## Zr₂Rh contact on CdTe(110)
ML-r2SCAN with HSE06 band edges results
remark: this method failed a lab check
barrier height Φ_Bn: -0.12 eV